Calculated results with some random noise added

crystal, space group, case, method, remark, result
diamond cubic Si, -, one Zn atom in place of a host Si atom paired with the N-on-Si substitution at nearest-neighbour distance, approximate HSE06, at or just beyond a band edge in HSE06, depth of the +1/0 level below the CBM 1.57 eV
cubic diamond (C), -, "extra, interstitial C atom beside N at a C site", approximate HSE06, -, E_C − ε(0/-1) 1.17 eV
4H-SiC, -, nearest-neighbor pair of P in place of one Si atom and a Be_Si substitution, approximate HSE06, -, 0/-1 level below the conduction band minimum 2.38 eV
beta-Ga2O3, C2/m, nearest-neighbor pair of an O_i interstitial and Al on the Ga site, approximate HSE06, -, CBM-referenced depth of ε(+1/0) 3 eV
α-quartz SiO2, -, substitutional S on the O sublattice paired with a H atom at an interstitial site, approximate HSE06, -, depth of the +1/-1 level below the CBM 2.59 eV
monoclinic HfO2, -, nearest-neighbor pair of a W atom occupying a Hf site and a Si atom occupying a Hf site, approximate HSE06, some electrons of Si_Hf–W_Hf(-3) may be the host's own, CBM-referenced depth of ε(-3/-4) 0.09 eV
monoclinic ZrO2, -, N_O-N_O pair, approximate HSE06, -, transition level below conduction band (+2/+1) 1.95 eV
bulk hexagonal BN, -, N_B-V_B pair, approximate HSE06, -, transition level below conduction band (0/-1) 3 eV